Estimates, from a fitted model

# ML-estimated formation enthalpy [eV/atom]; ML-estimated highest optical mode frequency [meV]; ML-estimated volume per atom [Å³/atom]; ML-estimated Debye temperature θ_D [K]
RbBaN | -0.35 50 29.6 140
EuSbO4 | -2.57 93 13.02 407
CsTe2Ag2 | -0.53 19 31.6 128
GaAs2ClO4 [C2/m] | -1.55 110 16.55 270
Ba6Co5N15 | -0.38 140 18.05 267
Ta3Pd | -0.19 29 17.17 267
Mn5.82Pr0.18N5.4 | -0.46 70 9.71 598
HfCo4B2N4F6 | -1.78 170 11.68 407
SmHoO3 | -3.85 76 14.35 402
Sr3AlN3 | -1.02 86 18.35 361
PrGa4 | -0.52 30 19.94 294
SrBrCl [P4/nmm] | -2.71 25 28.5 215
K5Al3F14 | -3.60 81 14.74 352
PPd4 | -0.38 43 14.35 243
Gd2DyGeBr5 | -1.85 27 30.9 179
RbCoBr4 | -1.12 31 32.5 122
Cu3S2 | -0.27 42 15.57 289
In3Co2 | -0.03 29 17.58 299
Bi0.8As0.2Sb0.15 | 0.00 17 32.0 141
CsReS4 | -0.72 64 29.5 136
NaAg3SnSbP | -0.16 34 22.5 166
BaZr0.4Ti0.6O3 | -3.54 85 13.59 498
K2NaPrCl6 | -2.42 33 29.3 209
CsTeO3 | -1.48 82 17.32 281
BaLa2BO2F7 | -3.99 130 14.42 323
Cs3P | -0.39 21 43.2 108
Sc2Ge | -0.88 35 20.4 420
TiBr4O12 | -0.43 110 14.71 273
potassium tetrasulfide (KS2) | -0.80 64 27.5 213
TaAl | -0.29 51 16.43 365
CaCu(TiO3)2 | -2.88 100 10.79 592
GdSbZn2O6 [P21/c] | -2.32 89 12.00 436